{"formula": "ZnIn₂SnO₆ (zinc indium tin oxide)", "sg": "Ibca, orthorhombic", "xc": "ML-r2SCANh", "static dielectric constant ε_0": 12.3}
{"formula": "AgCoInF₆ (silver cobalt indium fluoride)", "sg": "P-31c, trigonal", "xc": "ML-r2SCAN+U", "shear modulus G [GPa]": 13.8}